Surrogate-model predictions

Formula  Method  W_sep [J/m^2]
Fm-3m DyH2 (111) on top of P6/mmm NbB2 (0001)  ML-estimated r²SCAN+rVV10  3.3